Learned estimates of DFT results for possibly hypothetical materials (not calculations)

| Compound | Theory | Remark | Result |
|---|---|---|---|
| In0.0625Al0.9375Sb/ZnTe on GaSb(110) | ML-HSE06 + SOC | this method failed a lab check | conduction band discontinuity ΔE<sub>c</sub> (positive if higher in ZnTe) 0.09 eV |
| InAlSb (In fraction 0.1875)/Al<sub>0.625</sub>Ga<sub>0.375</sub>As<sub>0.6875</sub>Sb<sub>0.3125</sub> heterojunction on InP(001) | ML-HSE06 + SOC | this method failed a lab check | conduction band discontinuity ΔE<sub>c</sub> (positive if higher in Al<sub>0.625</sub>Ga<sub>0.375</sub>As<sub>0.6875</sub>Sb<sub>0.3125</sub>) 0.08 eV |